Estimated by a model fitted to DFT

| Formula | Symmetry | Case | Theory | Result |
|---|---|---|---|---|
| zinc-blende BN | - | substitutional Sc on the B sublattice next to a Cu atom at an interstitial site | ML-predicted HSE06 | defect-pair binding energy for Sc_B(0) + Cu_i(0) → Sc_B–Cu_i(0) 0.87 eV |
| HfO2 | Pca21 | O_Hf-Si_Hf pair | surrogate HSE06 | binding energy with the Fermi level at the host's own trapped hole's level 0.73 eV |
| wurtzite GaN | - | C on Ga's site next to interstitial Mn | ML-predicted HSE06 | binding energy at E_F = the conduction band's bottom 2.05 eV |
| Hf0.5Zr0.5O2 in hafnia's polar orthorhombic form, with Hf and Zr in alternate (001) planes | - | nearest-neighbour configuration of the Ca-on-Hf substitution and the Fe_Hf substitutional defect | ML-HSE06 | binding energy for Ca_Hf(-2) + Fe_Hf(0) → Ca_Hf–Fe_Hf(-2) 0.32 eV |
| α-Al2O3 | - | first-neighbour pair formed by an extra Na atom between lattice sites and one C atom in place of a host O atom | estimated HSE06 | E_B (neutral) 5.23 eV |
| wurtzite ZnO | P63mc | Se replacing an O atom next to interstitial H | estimated HSE06 | neutral-state association energy 0.09 eV |
| germanium | - | P substituting for Ge next to N occupying one Ge site | ML-estimated HSE06 | binding energy evaluated at the conduction band's bottom 1.1 eV |
| diamond cubic Si | - | Bi_Si-Pd_Si pair | ML-estimated HSE06 | binding energy in the neutral charge state 0.82 eV |
| wurtzite AlN | - | Ti_Al-Co_i complex | ML-estimated HSE06 | fixed-charge binding energy (q = +3) -1.16 eV |
| 4H-SiC | - | complex of substitutional B on the C sublattice and interstitial Ni | surrogate HSE06 | fixed-charge binding energy for B_C(0) + Ni_i(+1) → B_C–Ni_i(+1) 1.61 eV |
| monoclinic ZrO2 | - | Cd substituting for Zr and interstitial H on neighbouring sites | estimated HSE06 | binding energy (Fermi level at the host's own trapped hole's level) 0.17 eV |